Within ML-r2SCAN+rVV10, NiTe₂(0001) [P-3m1]/ZnS(110) [F-43m] (remark: this method failed a lab check) is found to have a work of separation of 0.3 J/m².
silicon magnesium oxynitride glass (Si₀.₇₅Mg₀.₂₅O₁.₀₆₅N₀.₄₅₇) was studied in an ML model of a learned potential, where its density equals 2.7 g/cm³.